Rough figures, taken from calculations and perturbed at random.

System: a Ga₀.₅In₀.₅P/GaP₀.₃₁₂₅As₀.₆₈₇₅ heterostructure on GaAs(110); functional: approximate HSE06+SOC; electron barrier from In₀.₅Ga₀.₅P into GaAs₀.₆₈₇₅P₀.₃₁₂₅: about 0.13 eV.
System: Cl in an interfacial interstitial site of the Si₀.₇₅Ge₀.₂₅/Si(001) heterostructure (areal density 0.84 × 10¹⁴ cm⁻²) (remark: the alloy is an ordered stand-in); functional: approximate r²SCAN; energy of segregation to the interface from within Si₀.₇₅Ge₀.₂₅: 0.0 eV.
System: the B_Si–Hᵢ complex in zinc-blende silicon carbide; functional: approximate HSE06; binding energy Eb (positive = bound) for neutral pair from neutral constituents: about 3.66 eV.
The approximate r²SCAN value of the segregation energy relative to bulk silicon for F in an interfacial interstitial site of the Si₀.₅Ge₀.₅/Si(001) heterostructure (areal density 0.84 × 10¹⁴ cm⁻²) (remark: the alloy is an ordered stand-in) is 0.03 eV.
The approximate PBE0 result for the (8+/7+) transition level above the valence band of the C_O–Cuᵢ complex in α-alumina (R3̄c) (remark: C_O–Cu_i(+8) may not be converged; C_O–Cu_i(+7) may not be converged; the host may rearrange around C_O–Cu_i(+7); a level of C_O–Cu_i may be missing) is about 0.62 eV.
Turning to substitutional Be on the Al, Ga or In site at the In₀.₅Al₀.₅P/In₀.₅Ga₀.₅P(001) heterointerface (areal density 1.55 × 10¹⁴ cm⁻²), the approximate HSE06 energy of segregation to the interface from within In₀.₅Ga₀.₅P amounts to about 0.02 eV.
Going by approximate HSE06+SOC, the hole barrier from In₀.₀₆₂₅Ga₀.₉₃₇₅P into In₀.₈₇₅Al₀.₁₂₅P for a Ga₀.₉₃₇₅In₀.₀₆₂₅P/Al₀.₁₂₅In₀.₈₇₅P heterostructure on GaAs(110) should be about -0.2 eV.
Property: metastable (+/0) donor level below the conduction band; system: the Si_Ga–V_As complex in zinc-blende gallium arsenide (F4̄3m) (remark: Si_Ga–v_As can rearrange into a lower defect); approximate HSE06 value: about 1.77 eV.
As for Ge on Si's site next to N on O's site in alpha-quartz SiO2 (P3221), the binding energy Eb (positive = bound) for neutral pair from neutral constituents with approximate HSE06 comes out at about 0.56 eV.
Evaluating the lowest energy found relative to the nearest-neighbour configuration for defects 4.52 Å apart in charge state 0 for Ga on Si's site next to P on Si's site in diamond cubic Si (Fd-3m) with approximate r²SCAN gives 0.5 eV.
Estimated (2−/3−) triple acceptor level above the valence band for the Ti_Hf–Y_Zr complex in HZO (Pc, compositionally ordered alloy) (approximate PBE0): 5.43 eV.
The predicted binding energy Eb (positive = bound) for (F_O-V_Zr)⁰ formed from F_O⁺ + V_Zr⁻ for the F_O–V_Zr complex in monoclinic zirconia (P2₁/c) (remark: the host may rearrange around F_O–v_Zr(0); F_O–v_Zr can rearrange into a lower defect; the host may rearrange around v_Zr(-1); v_Zr can rearrange into a lower defect), using approximate HSE06, is 0.8 eV.
